| Formula | Space group | Functional | Refractive index for 589 nm light polarised parallel to the c-axis |
|---|---|---|---|
| YSc₄Ga₃Te₂O₁₈ | #2 | ML-r²SCAN shifted to the HSE06 gap | 1.99 |
| BaGeO₄H₂ | #122 | ML-r²SCAN shifted to the HSE06 gap | 1.70 |
| SrLaKO3 | P-3m1 | ML-r²SCAN shifted to the HSE06 gap | 1.84 |
| V₇GaCu₂O₁₆ | #121 | ML-r²SCAN+U shifted to the HSE06 gap | 2.93 |